Machine-learning estimates, not calculations

| Formula | Symmetry | System | Theory | Remark | Result |
|---|---|---|---|---|---|
| tetragonal strontium titanate | - | Mo_Sr-Cl_i pair | estimated HSE | shallow levels aren't counted | acceptor ionization energy (0/1−) 3.15 eV |
| monoclinic HfO2 | P21/c | In on Hf's site next to O on Hf's site | surrogate HSE | shallow levels aren't counted | triple acceptor level (2−/3−) above Ev 3.55 eV |
| C | Fd-3m | Si on C's site next to interstitial C | ML-estimated HSE | shallow levels aren't counted | double acceptor level (1−/2−) above Ev 4.59 eV |
| 4H-silicon carbide | - | Ga_C-v_Si pair | ML-predicted HSE | shallow levels aren't counted | triple acceptor level (2−/3−) above Ev 2.91 eV |
| bixbyite indium oxide | Ia-3 | Ca_In-Cu_In pair | estimated HSE | shallow levels aren't counted | donor level (1+/0) above Ev 0.5 eV |
| wurtzite ZnO | P63mc | Ge on Zn's site next to Sc on Zn's site | surrogate HSE | shallow levels aren't counted | triple donor level (3+/2+) above Ev 1.89 eV |
| α-quartz silica | P3221 | Na_Si-Cu_i pair | estimated HSE | shallow levels aren't counted | donor level (1+/0) above Ev 2.1 eV |
| diamond cubic silicon | - | In_Si-Pd_Si pair | ML-predicted HSE | shallow levels aren't counted | acceptor ionization energy (0/1−) 0.76 eV |
| rhombohedral lanthanum aluminate | R-3c | Na_Al-Zn_La pair | estimated HSE | shallow levels aren't counted | double acceptor level (1−/2−) above Ev 1.35 eV |
| α-alumina | - | Ca_Al-Cl_i pair | estimated HSE | shallow levels aren't counted | acceptor ionization energy (0/1−) 3.66 eV |
| β-gallium oxide | C2/m | C_i-Li_i pair | ML-predicted HSE | shallow levels aren't counted | triple donor level (3+/2+) above Ev 2.04 eV |
| HZO | Pc | Zn_Zr-v_O pair, atomically ordered alloy | ML-HSE | shallow levels aren't counted | transition level (2+/0) above Ev 0.94 eV |
| boron nitride | F-43m | As_N-B_i pair | ML-predicted HSE | shallow levels aren't counted | triple donor level (3+/2+) above Ev 0.11 eV |
| baddeleyite (zirconia) | - | Cl_O-N_i pair | estimated HSE | shallow levels aren't counted | transition level (4+/3+) above Ev 1.12 eV |
| beta-Si3N4 | P63/m | Nb on Si's site next to interstitial H | surrogate HSE | shallow levels aren't counted | acceptor ionization energy (0/1−) 4.08 eV |
| wurtzite aluminum nitride | P63mc | Si_Al-Li_i pair | ML-predicted HSE | shallow levels aren't counted | transition level (2+/0) above Ev 4.53 eV |
| zinc-blende InP | F-43m | interstitial H next to interstitial vanadium (V, which isn't a vacancy) | ML-HSE | shallow levels aren't counted | double donor level (2+/1+) above Ev 0.85 eV |
| IGZO | P2/m | Mn_In-F_i pair, atomically ordered alloy | ML-predicted HSE | shallow levels aren't counted | acceptor ionization energy (0/1−) 1.36 eV |
| wurtzite gallium nitride | - | Nb_Ga-v_N pair | ML-HSE | shallow levels aren't counted | double donor level (2+/1+) above Ev 1.63 eV |
| argutite (germanium dioxide) | - | Br_O-F_i pair | surrogate HSE | shallow levels aren't counted | triple donor level (3+/2+) above Ev 0.12 eV |